Machine-learning estimates, not calculations

According to ML-predicted HSE06, the 1NN complex of a single P atom replacing Mg with a single H interstitial in rock-salt MgO has a binding energy (positive if they attract) (P_Mg(+3) + H_i(+1) → P_Mg–H_i(+4)) of -0.57 eV.

At the estimated HSE06 level, the first-neighbour pair formed by W substituting for Hf and the Mo-on-Hf substitution in monoclinic HfO2 shows a fixed-charge binding energy for Mo_Hf(0) + W_Hf(+1) → Mo_Hf–W_Hf(+1) of 0.11 eV.

At the ML-predicted HSE06 level, interstitial Li next to interstitial Zn in B4 ZnO shows a binding energy (positive if they attract) (Li_i(+1) + Zn_i(+2) → Li_i–Zn_i(+3)) of -0.82 eV.

According to estimated HSE06, one C atom in place of a host Si atom with Be at a site normally held by Si as its nearest neighbour in β-Si3N4 has a binding energy at E_F = the conduction band's bottom of -2.05 eV.

According to ML-estimated HSE06, a single Sn atom replacing C and Si at a site normally held by C side by side in diamond has a binding energy for Si_C(0) + Sn_C(0) → Si_C–Sn_C(0) of -3.18 eV.

According to ML-HSE06, Fe at an interstitial site and the Te_Si substitutional defect side by side in silicon has a binding energy of the neutral pair of 0.43 eV.

According to ML-HSE06, a H_i interstitial beside substitutional Be on the Si sublattice in 3C-SiC in F-43m has a neutral binding energy of 3.87 eV.

According to ML-HSE06, C on Sc's site next to W on Sc's site in cubic Sc2O3 in Ia-3 has a pair binding energy at total charge +3 of 0.75 eV.

According to estimated HSE06, substitutional cadmium on the indium sublattice paired with tungsten at an indium site in zinc-blende InP in F-43m has a binding energy (positive if they attract) (Fermi level at the valence band's top) of 0.83 eV.

According to ML-predicted HSE06, a complex of In on the Zn site and a C_i interstitial in zinc-blende ZnS has a pair binding energy (In_Zn(+1) + C_i(+2) → In_Zn–C_i(+3)) of -0.92 eV.

At the ML-predicted HSE06 level, Ag occupying one Al site with the Ni_Al substitutional defect as its nearest neighbour in alpha-Al2O3 in R-3c shows an energy gain upon Ag_Al(+1) + Ni_Al(+1) → Ag_Al–Ni_Al(+2) of 0.33 eV.

At the estimated HSE06 level, In on Ge's site next to interstitial Mn in α-quartz GeO2 shows a binding energy in the neutral charge state of 4.42 eV.